formula & space group & case & theory & remark & result \\
\hline
Ti$_{3}$CaBa$_{2}$O$_{9}$ & Pm, no. 6 & O vacancy, in the growth that favours it most & ML-r2SCAN with HSE06 band edges & further charges may be stable & formation energy with Fermi level in mid gap -2.72 eV \\
Na$_{2}$Mo$_{2}$O$_{6}$·2H$_{2}$O & Pnma, no. 62 & - & ML-r2SCAN meta-GGA & - & hole mass 7.1 m_e \\
BaLaGaO4 & P212121 & - & ML-r2SCAN meta-GGA & - & static permittivity 20.2 \\
SrPt5Si2 & Immm & (013) surface & ML-RPBE & - & adsorption energy of N by RPBE 0.52 eV \\
Si$_{0.57}$Sc$_{0.23}$Y$_{0.2}$O$_{1.25}$N$_{0.35}$ glass & - & - & ML-r2SCAN meta-GGA & a learned potential made the glass & estimated gap with tail states 3.52 eV \\
Si$_{0.35}$La$_{0.34}$Al$_{0.31}$O$_{0.98}$N$_{0.46}$ glass & - & - & ML-r2SCAN meta-GGA & a learned potential made the glass & static dielectric constant 14.5 \\
lithium chloride (001)–iridium(111) interface & - & - & ML-r2SCAN+rVV10 with HSE06 band edges & - & electron barrier 4.62 eV \\
Zn & Fd-3m, no. 227 & Zn vacancy ($\mathrm{V_{Zn}}$) diffusion, path: the easiest & ML-r2SCAN on a learned potential's paths & - & migration barrier 0.15 eV \\